1. Y3Ru2Al3 (space group Cmcm): ML-DFT-r2SCAN Im ε_inter at ħω = 0.75 eV 47